According to ML-r²SCAN, a-Si₀.₉₄B₀.₀₆O₁.₀₆₈N₀.₆₀₁ (remark: a learned potential made the glass) has a static dielectric constant of 5.2.

According to ML-r²SCAN, amorphous 71TiO₂-14.2Al₂O₃-14.8In₂O₃ (mol%) (remark: a learned potential made the glass) has a static dielectric constant of 21.

According to ML-r²SCAN, a-Si₀.₇B₀.₂Hf₀.₁O₀.₇₆N₀.₇₆ (remark: a learned potential made the glass) has a static dielectric constant of 6.9.

At the ML-r²SCAN level, amorphous Mo55Al26Si19 oxynitride with 35% N (remark: a learned potential made the glass) shows a static dielectric constant of 14.

At the ML-r²SCAN level, amorphous 64ZrO₂-21GeO₂-15MgO (mol%) (remark: a learned potential made the glass) shows a static dielectric constant of 18.

At the ML-r²SCAN level, amorphous 71.3In₂O₃-13.9Ga₂O₃-14.8GeO₂ (mol%) (remark: a learned potential made the glass) shows a static dielectric constant of 15.

At the ML-r²SCAN level, amorphous 76Ta₂O₅-24La₂O₃ (mol%) (remark: a learned potential made the glass) shows a static dielectric constant of 20.

At the ML-r²SCAN level, amorphous As80Si20 oxide (remark: a learned potential made the glass) shows a static dielectric constant of 7.3.

According to ML-r²SCAN, amorphous B75Zn25 oxide (remark: a learned potential made the glass) has a static dielectric constant of 5.8.

At the ML-r²SCAN level, amorphous Si51B25Al24 oxynitride with 52% N (remark: a learned potential made the glass) shows a static dielectric constant of 6.7.

According to ML-r²SCAN, a-As₂₀Ge₆Se₇₄ (remark: a learned potential made the glass) has a static dielectric constant of 9.

According to ML-r²SCAN, a-Sb₂₆La₃₀S₄₄ (remark: a learned potential made the glass) has a static dielectric constant of 27.